Sn incorporated on the Bi sublattice (SnBi) in monoclinic ScBiO3 (at the chemical potential limit most favorable to the defect) was studied in ML-r2SCAN with HSE06 band edges (remark: further charges may be stable), where its defect formation energy with EF halfway between the VBM and CBM equals 1.39 eV.

Ga4Fe3Cu6Sn4 (Cmmm) was studied in ML-r2SCAN+rVV10, where its predicted Eg equals 0.00 eV.